MgPd(110) deposited on bcc W(111)
functional: ML-r²SCAN+rVV10
contact potential: -0.1 eV